Machine-learning estimates, not calculations

Compound & Symmetry & System & Method & Result \\
\hline
rock-salt MgO & - & Mn interstitial with one Sc atom in place of a host Mg atom as its nearest neighbour & ML-predicted HSE06 & binding energy evaluated at the conduction band's bottom 0.78 eV \\
rutile SnO2 & P42/mnm & H_i defect in the first coordination shell of the N-on-O substitution & ML-HSE06 & charge-conserving binding energy for N_O(+4) + H_i(+1) → N_O–H_i(+5) -1.19 eV \\
diamond cubic Si & - & Pd_Si-Cu_i complex & estimated HSE06 & binding energy (positive if they attract) (Pd_Si(0) + Cu_i(+1) → Pd_Si–Cu_i(+1)) 0.5 eV \\
bixbyite In2O3 & - & Hf_In-V_O pair & ML-estimated HSE06 & binding energy of the +1 complex -0.56 eV \\
wurtzite AlN & P63mc & O on N's site next to interstitial vanadium (V, which isn't a vacancy) & estimated HSE06 & binding energy (positive if they attract) (O_N(+1) + vanadium_i(+3) → O_N–vanadium_i(+4)) -1.89 eV \\
2H-WSe2 & - & Ca at a W site next to a Li_i interstitial & ML-predicted HSE06 & equilibrium binding energy at mid-gap 0.98 eV \\
HfZrO4 & Pc & copper atom occupying a hafnium site next to rhenium in place of one zirconium atom, an ordered alloy & surrogate HSE06 & pair binding energy for a Fermi level at mid-gap 1.36 eV \\
α-Al2O3 & - & Li_Al-V_Al complex & ML-predicted HSE06 & stabilization energy of the pair in Li_Al(-2) + v_Al(0) → Li_Al–v_Al(-2) 0.65 eV \\
hafnon (HfSiO4) & - & complex of the C_O substitutional defect and the Hf monovacancy at nearest-neighbour separation & ML-predicted HSE06 & binding energy for C_O(0) + v_Hf(-4) → C_O–v_Hf(-4) 0.68 eV \\
beta-SiC & - & substitutional nitrogen on the silicon sublattice paired with platinum on the silicon site & ML-predicted HSE06 & binding energy of the 0 complex 0.99 eV \\
bixbyite Sc2O3 & - & one Mo atom in place of a host Sc atom in the first coordination shell of Hf substituting for Sc & surrogate HSE06 & pair binding energy (Hf_Sc(0) + Mo_Sc(-1) → Hf_Sc–Mo_Sc(-1)) 0.65 eV \\
monoclinic ZrO2 & - & 1NN complex of Al on the Zr sublattice with one In atom in place of a host Zr atom & ML-predicted HSE06 & binding energy (positive if they attract) (Al_Zr(+1) + In_Zr(0) → Al_Zr–In_Zr(+1)) 1.46 eV \\
β-Ga2O3 & - & Mg on Ga's site next to interstitial N & ML-HSE06 & binding energy evaluated at mid-gap 0.79 eV \\
zinc-blende ZnSe & F-43m & B on Zn's site next to a vacancy of Se & surrogate HSE06 & binding energy for B_Zn(+1) + v_Se(0) → B_Zn–v_Se(+1) 0.39 eV \\
bulk hexagonal BN & - & Mg_B substitution paired with P replacing a B atom & ML-predicted HSE06 & binding energy (positive if they attract) (Mg_B(0) + P_B(+2) → Mg_B–P_B(+2)) 1.11 eV \\
rhombohedral LaAlO3 & R-3c & Hf-on-La substitution as a nearest neighbour of C at a site normally held by Al & ML-predicted HSE06 & energy gain upon C_Al(-1) + Hf_La(0) → C_Al–Hf_La(-1) 0.81 eV \\
A-La2O3 & - & Hf on La's site next to Mg on La's site & ML-HSE06 & binding energy with the Fermi level at mid-gap 0.38 eV \\
quartz (SiO2) & P3221 & P substituting for Si with the Li_i defect as its nearest neighbour & estimated HSE06 & pair binding energy (P_Si(-1) + Li_i(-1) → P_Si–Li_i(-2)) 0.44 eV \\
wurtzite GaN & - & Sb on Ga's site next to interstitial Be & surrogate HSE06 & equilibrium binding energy at the valence band's top -1.9 eV \\
zinc-blende BAs & - & Na at a site normally held by B paired with an empty B lattice site at nearest-neighbour distance & ML-HSE06 & stabilization energy of the pair in Na_B(0) + v_B(0) → Na_B–v_B(0) 1.92 eV \\
Ge-I & - & Te_Ge substitution beside Cl substituting for Ge & ML-predicted HSE06 & binding energy (Fermi level at the valence band's top) 0.19 eV \\
zinc-blende GaSb & F-43m & In on Ga's site next to Lu on Ga's site & ML-predicted HSE06 & energy lowering upon pairing, In_Ga(0) + Lu_Ga(0) → In_Ga–Lu_Ga(0) -0.02 eV \\
monoclinic HfO2 & P21/c & Nb substituting for Hf adjacent to Na occupying one Hf site & ML-predicted HSE06 & binding energy for E_F pinned at the conduction band's bottom -0.58 eV \\
ZB InP & - & complex of Cl at a P site and interstitial Co & ML-HSE06 & binding energy (positive if they attract) (Cl_P(0) + Co_i(+1) → Cl_P–Co_i(+1)) 0.35 eV \\
β-Si3N4 & P63/m & Al_Si-K_i complex & ML-predicted HSE06 & pair binding energy at total charge -2 -0.17 eV \\
zinc-blende CdTe & - & nearest-neighbour pair of a single F interstitial and one Ta atom in place of a host Cd atom & ML-HSE06 & equilibrium binding energy at the conduction band's bottom 0.45 eV \\
cubic gallium(III) phosphide & - & pair made of P-site F and vanadium at an interstitial site & estimated HSE06 hybrid DFT & binding energy (positive if they attract) (F_P(-1) + vanadium_i(0) → F_P–vanadium_i(-1)) 1.94 eV \\
zinc-blende SiGe & - & Cd_Ge-Be_i complex, an ordered alloy & surrogate HSE06 & binding energy (Fermi level at mid-gap) 1.51 eV \\
bulk 2H-WS2 & - & complex of Sn in place of one W atom and a Cu_i interstitial & ML-HSE06 & binding energy (positive if they attract) (Sn_W(-1) + Cu_i(+1) → Sn_W–Cu_i(0)) 0.65 eV \\
wurtzite BeO & - & nearest-neighbour pair of Be at a site normally held by O and the Cu interstitial & estimated HSE06 & binding energy evaluated at mid-gap 2.84 eV \\
In0.5Ga0.5As, with In and Ga in alternate (001) planes (the real alloy is mostly random) & - & single N interstitial in the first coordination shell of a single Ti atom replacing Ga & ML-estimated HSE06 & binding energy at E_F = mid-gap 0.71 eV \\
wurtzite ZnO & P63mc & In_Zn-Zn_i complex & ML-estimated HSE06 & energy lowering upon pairing, In_Zn(+1) + Zn_i(+2) + 2 e⁻ → In_Zn–Zn_i(+1) -0.5 eV \\